crystal  space group  functional  result
monoclinic Mn3TiNa3O8  C2/m  ML-r²SCAN+U shifted to the HSE06 gap  photovoltaic efficiency limit of a 0.5 μm film from direct optical transitions 4 %
Sr2ZrTe4  P213  ML-r²SCAN+rVV10  estimated logarithmic volume derivative of the minimum direct bandgap 2.0 eV
tetragonal Rh6Pu  P4/nbm  ML-DFT-r2SCAN  magnetic moment 0.00 μB/atom
rhombohedral VTeS  R-3m  ML-r²SCAN+rVV10  solar absorptivity of the opaque material 54 %